Values estimated by a neural network for known or invented materials (not simulated directly)

ML-r2SCAN meta-GGA run on PtNiAuIn in Pmmm finished: width of the hyperbolic frequency range = 0.000 eV
ML-r2SCAN meta-GGA run on Nb2V3Al in P63/mmc finished: width of the hyperbolic frequency range = 0.000 eV
ML-r2SCAN meta-GGA run on W₄CuInP in R32 finished: width of the hyperbolic frequency range = 0.000 eV
ML-r2SCAN meta-GGA run on Sr₂Ag₃SnGe in P4mm finished: width of the hyperbolic frequency range = 0.000 eV
ML-r2SCAN meta-GGA run on K2Bi6Te9IrSe in Pmmm finished: width of the hyperbolic frequency range = 0.091 eV
ML-r2SCAN meta-GGA run on SrBa₂K in Cmcm finished: width of the hyperbolic frequency range = 0.000 eV
ML-r2SCAN meta-GGA run on Mg4Zn2Ga5 in P2/m finished: width of the hyperbolic frequency range = 0.000 eV
ML-r2SCAN meta-GGA run on Zn2RhAg in P21/m finished: width of the hyperbolic frequency range = 0.000 eV